Within ML-r2SCAN, La3In7FePt3 (Pm) is found to have a plasma energy of 2.4 eV.

Within ML-r2SCAN, CaMg6Ag6 (Immm) is found to have a plasma energy of 5.6 eV.

La8As3PSi4 (R-3m) was studied in ML-r2SCAN+rVV10, where its plasma energy equals 1.8 eV.

Within ML-r2SCAN, Ti2MnMo4Pd2W4 (P4/mbm) is found to have a plasma energy of 3.0 eV.